Estimates, from a fitted model

ML-estimated Debye temperature [K]
V$_6$Al$_6$Gd [P6/mmm, No. 191]: 520
GaBr0.75Cl2.25: 130
InLiSiS$_4$: 280
SrN4Ge12: 330
KAl$_{0.99}$Ga$_{0.01}$Ge: 260
Ta$_{0.94}$V$_{0.06}$Fe$_{1.23}$Te$_3$: 180
Au$_{0.08}$Zn$_{0.92}$: 280
Zr4Ba6Gd2O17: 450
Bi$_8$Ni$_{2.4}$Fe$_{0.6}$: 140
Nd$_2$Ge$_3$P$_5$ [P4/mnc, No. 128]: 340
MnTa: 390
CaGe$_2$Ru$_2$: 310
Cu$_2$Co$_2$Ta: 350
SnCl4: 130
Ge$_6$LuV$_6$: 500
AuBi$_2$: 140
Cu$_2$BaP$_2$: 310
Fe$_4$EuSi$_8$: 570
Co3Ge: 390
Ca$_2$BaSb$_2$: 210
Zr$_2$Fe$_{0.34}$Ni$_{0.66}$: 230
Au$_2$PdY: 210
CoF$_8$H$_{20}$Mg$_2$N$_2$O$_6$: 440
LaZn$_{0.6}$Sb$_{1.75}$As$_{0.25}$: 250